Within ML-r2SCAN+rVV10, Ac2H2I3Br (P3m1) is found to have a gap to the next-higher conduction band of 0.32 eV.
Within ML-r2SCAN, K3RbZn2C4O12 (P2_1/c) is found to have a gap to the next-higher conduction band of 0.41 eV.
Tl4AuBrCl2 (P2/m) was studied in ML-r2SCAN+rVV10, where its gap to the next-higher conduction band equals 0.74 eV.
Within ML-r2SCAN, Na6TaNbS6O2 (P-1) is found to have a gap to the next-higher conduction band of 0.04 eV.
Within ML-r2SCAN, Ag2ZrSeS2 (C2/m) is found to have a gap to the next-higher conduction band of 0.19 eV.
Within ML-r2SCAN+rVV10, As4(S2Se6)3 (P21/c) is found to have a gap to the next-higher conduction band of 0.00 eV.
Within ML-r2SCAN, Bi2Pb2O7 (Fd-3m) is found to have a gap to the next-higher conduction band of 0.74 eV.
Within ML-r2SCAN, BiV3(PO4)6 (R3) is found to have a gap to the next-higher conduction band of 0.01 eV.
Within ML-r2SCAN, Sr6Tl6GeO10 (P2_1/m) is found to have a gap to the next-higher conduction band of 0.24 eV.
Within ML-r2SCAN+rVV10, C16H20Ti2O8 (Pmc2_1) is found to have a gap to the next-higher conduction band of 0.00 eV.
La4Y2O9 (P2_1/c) was studied in ML-r2SCAN, where its gap to the next-higher conduction band equals 0.23 eV.
Within ML-r2SCAN+rVV10, FrAsHS3 (Cm) is found to have a gap to the next-higher conduction band of 0.77 eV.